Surrogate-model predictions

Task: estimate the ML-estimated r2SCAN+rVV10 result for zirconium monogermanide (001) on PtIn2(111).
Answer: separation work 1.66 J m-2

Q: What does ML-estimated r2SCAN+rVV10 give for LiTl(110) on tungsten ditelluride (001)?
A: The separation work is 0.62 J m-2.

Task: estimate the ML-estimated r2SCAN+rVV10 result for Ti5Si4(001) on Pt3Si(110).
Answer: separation work 4.29 J m-2

Task: estimate the ML-estimated r2SCAN+rVV10 result for Cmcm YGe3(010) on Cmcm ScGe2(001).
Answer: separation work 2.09 J m-2

Task: estimate the ML-estimated r2SCAN+rVV10 result for diplatinum silicide (101) on silicon diselenide (110) (remark: this method failed a lab check: work of separation).
Answer: separation work 0.44 J m-2

Task: estimate the ML-estimated r2SCAN+rVV10 result for HoTl(110) on titanium disilicide (010) (Cmcm).
Answer: separation work 2.65 J m-2

Task: estimate the ML-estimated r2SCAN+rVV10 result for tetragonal molybdenum dioxide (001) on Fe3Al2Si4(010).
Answer: separation work 2.39 J m-2

Q: What does ML-estimated r2SCAN+rVV10 give for Na4OI2(001) on tellurium dioxide (101)?
A: The separation work is 0.43 J m-2.

Task: estimate the ML-estimated r2SCAN+rVV10 result for holmium(10-10) on Nb6C5(110).
Answer: separation work 4 J m-2

Q: What does ML-estimated r2SCAN+rVV10 give for MgCu2(100) on cadmium metaarsenate (10-12) (remark: this method failed a lab check: work of separation)?
A: The separation work is 2.84 J m-2.

Q: What does ML-estimated r2SCAN+rVV10 give for zinc selenide (110) on neodymium scandate (001)?
A: The separation work is 1.23 J m-2.

Q: What does ML-estimated r2SCAN+rVV10 give for P63/m Nb3Se4(10-10) on Im-3m Nb(110)?
A: The separation work is 2.04 J m-2.

Q: What does ML-estimated r2SCAN+rVV10 give for thorium monoselenide (100) on actinium(110)?
A: The separation work is 0.96 J m-2.

Q: What does ML-estimated r2SCAN+rVV10 give for lanthanum oxysulfide (0001) on Ba2ZrO4(001)?
A: The separation work is 0.65 J m-2.

Q: What does ML-estimated r2SCAN+rVV10 give for CoPt(001) on Ba4As2O(101) (remark: this method failed a lab check: work of separation)?
A: The separation work is 1.75 J m-2.

Q: What does ML-estimated r2SCAN+rVV10 give for niobium digermanide (0001) on chromium aluminum carbide (0001)?
A: The separation work is 5.12 J m-2.

Task: estimate the ML-estimated r2SCAN+rVV10 result for tantalum ditelluride (20-1) on hexagonal carbon(0001).
Answer: separation work 0.33 J m-2

Task: estimate the ML-estimated r2SCAN+rVV10 result for I41md NbAs(101) on Fm-3m Co2FeAl(111).
Answer: separation work 3.63 J m-2

Task: estimate the ML-estimated r2SCAN+rVV10 result for Ta5B6(010) on tantalum oxynitride (100) (remark: this method failed a lab check: work of separation).
Answer: separation work 1.81 J m-2

Task: estimate the ML-estimated r2SCAN+rVV10 result for LaRh2(111) on HfW2(111).
Answer: separation work 5.06 J m-2

Q: What does ML-estimated r2SCAN+rVV10 give for pentatitanium trisilicide (10-11) on titanium(10-10)?
A: The separation work is 4.04 J m-2.

Q: What does ML-estimated r2SCAN+rVV10 give for I4/mmm TiGa3(001) on P63/mmc Ti3Al(10-10)?
A: The separation work is 3.49 J m-2.

Task: estimate the ML-estimated r2SCAN+rVV10 result for Fm-3m ScSe(100) on P-6m2 ZrTe(11-20).
Answer: separation work 1.14 J m-2

Q: What does ML-estimated r2SCAN+rVV10 give for pentavanadium trisilicide (100) on tellurium trioxide (10-11) (remark: this method failed a lab check: work of separation)?
A: The separation work is 7 J m-2.

Q: What does ML-estimated r2SCAN+rVV10 give for thallium indium diselenide (100) on germanium(111)?
A: The separation work is 0.98 J m-2.

Task: estimate the ML-estimated r2SCAN+rVV10 result for nickel nitride (11-21) on thallium(III) fluoride (010) (remark: this method failed a lab check: work of separation).
Answer: separation work 1.94 J m-2

Q: What does ML-estimated r2SCAN+rVV10 give for Sn(100) on Ta2B(101) (CuAl2 structure) (remark: this method has passed no lab check, and failed one on pairs that react)?
A: The ideal work of separation (W_sep) is 2.96 J m-2.

Q: What does ML-estimated r2SCAN+rVV10 give for palladium diarsenide (100) on Sr3P4(100) (remark: this method failed a lab check: work of separation)?
A: The separation work is 1.33 J m-2.

Q: What does ML-estimated r2SCAN+rVV10 give for P2/c ZnWO4(110) on F-43m GaAs(110)?
A: The separation work is 0.68 J m-2.

Q: What does ML-estimated r2SCAN+rVV10 give for aluminum arsenide (110) on thallium fluoride (100)?
A: The separation work is 0.26 J m-2.

Task: estimate the ML-estimated r2SCAN+rVV10 result for Ta3AlC2(0001) on TcP3(100) (remark: this method failed a lab check: work of separation).
Answer: separation work 4.95 J m-2

Task: estimate the ML-estimated r2SCAN+rVV10 result for BaPd(010) on zinc tin antimonide (110) (remark: this method failed a lab check: work of separation).
Answer: separation work 1.13 J m-2